* Si0.78125Ge0.125Sn0.09375/In0.1875Ga0.8125As0.8125P0.1875 interface (substrate: GaAs(001)): ML-HSE06 + SOC (remark: this method failed a lab check) conduction-band offset (In0.1875Ga0.8125As0.8125P0.1875 minus Si0.78125Ge0.125Sn0.09375) 0.2 eV
* In0.25Ga0.75As/In0.6875Al0.125Ga0.1875As on In0.0625Al0.9375As(001): ML-HSE06 + SOC (remark: this method failed a lab check) conduction-band offset (In0.6875Al0.125Ga0.1875As minus In0.25Ga0.75As) -0.1 eV
* In0.5625Ga0.4375As0.0625Sb0.9375/AlSb interface (substrate: InAs0.625Sb0.375(001)): ML-HSE06 + SOC (remark: this method failed a lab check) conduction-band offset (AlSb minus In0.5625Ga0.4375As0.0625Sb0.9375) 0.8 eV
* Ga0.5In0.5As/Al0.3125Ga0.6875As0.375Sb0.625 interface (substrate: GaSb(001)): ML-HSE06 + SOC (remark: this method failed a lab check) conduction-band offset (Al0.3125Ga0.6875As0.375Sb0.625 minus In0.5Ga0.5As) 0.7 eV
* GaSb/AlSb0.25As0.75 interface (substrate: Al0.9375Ga0.0625Sb(001)): ML-HSE06 + SOC (remark: this method failed a lab check) conduction-band offset (AlAs0.75Sb0.25 minus GaSb) 0.0 eV
* Al0.5625In0.4375As/In0.5Al0.5As0.625P0.375 interface (substrate: InP(110)): ML-HSE06 + SOC (remark: this method failed a lab check) conduction-band offset (In0.5Al0.5As0.625P0.375 minus In0.4375Al0.5625As) 0.0 eV
* InAs0.0625P0.9375/In0.8125Al0.1875As on GaSb(001): ML-HSE06 + SOC (remark: this method failed a lab check) conduction-band offset (In0.8125Al0.1875As minus InAs0.0625P0.9375) -0.2 eV
* Si0.78125Ge0.21875/Si0.125Ge0.875 on GaAs(110): ML-HSE06 + SOC (remark: this method failed a lab check) conduction-band offset (Si0.125Ge0.875 minus Si0.78125Ge0.21875) 0.3 eV
* InAs/GaP interface (substrate: InAs(001)): ML-HSE06 + SOC (remark: this method failed a lab check) conduction-band offset (GaP minus InAs) 0.3 eV
* Zn0.9375Cd0.0625S0.1875Se0.8125/Al0.5625Ga0.4375As0.5Sb0.5 interface (substrate: InP(001)): ML-HSE06 + SOC (remark: this method failed a lab check) conduction-band offset (Al0.5625Ga0.4375As0.5Sb0.5 minus Zn0.9375Cd0.0625S0.1875Se0.8125) 0.6 eV
* In0.5Al0.0625Ga0.4375As/In0.6875Ga0.3125As on InP(001): ML-HSE06 + SOC (remark: this method failed a lab check) conduction-band offset (In0.6875Ga0.3125As minus In0.5Al0.0625Ga0.4375As) -0.2 eV
* Ga0.875Al0.125Sb/Ga0.1875Al0.8125Sb interface (substrate: GaSb(001)): ML-HSE06 + SOC (remark: this method failed a lab check) conduction-band offset (Al0.8125Ga0.1875Sb minus Al0.125Ga0.875Sb) 0.4 eV
* AlSb0.75As0.25/In0.5Al0.25Ga0.25As0.5625Sb0.4375 interface (substrate: InP(001)): ML-HSE06 + SOC (remark: this method failed a lab check) conduction-band offset (In0.5Al0.25Ga0.25As0.5625Sb0.4375 minus AlAs0.25Sb0.75) -0.4 eV
* InSb/Ga0.9375In0.0625Sb interface (substrate: GaSb(001)): ML-HSE06 + SOC (remark: this method failed a lab check) conduction-band offset (In0.0625Ga0.9375Sb minus InSb) 0.1 eV
* Ga0.0625In0.9375P/Ga0.8125Al0.1875P interface (substrate: GaAs0.1875Sb0.8125(001)): ML-HSE06 + SOC (remark: this method failed a lab check) conduction-band offset (Al0.1875Ga0.8125P minus In0.9375Ga0.0625P) 0.0 eV
* In0.3125Ga0.6875As0.875P0.125/InP on In0.25Ga0.75As(001): ML-HSE06 + SOC (remark: this method failed a lab check) conduction-band offset (InP minus In0.3125Ga0.6875As0.875P0.125) 0.1 eV